| Compound | Functional | Interface energy [J/m²] |
|---|---|---|
| copper dialuminide/O-terminated diamond (100) metal-semiconductor junction | ML-r2SCAN | -4.5 |